Estimates for ideal, clean interfaces

At the ML-r2SCAN+rVV10 level, R-3m Pt3Te4(0001) on P4/mmm CuAu(001) shows an interface separation energy of 1.72 J/m².
According to ML-r2SCAN+rVV10, cubic SmRh(110) with a tetragonal Nb3Si(100) overlayer has an interface separation energy of 3.14 J/m².
According to ML-r2SCAN+rVV10, rhombohedral RbDyO2(10-14) with an orthorhombic Cr3C(011) overlayer (remark: this method failed a lab check: work of separation) has an interface separation energy of 1.93 J/m².
At the ML-r2SCAN+rVV10 level, tetragonal BaNb4O6(001) with a tetragonal RuO2(100) overlayer shows an interface separation energy of 2.12 J/m².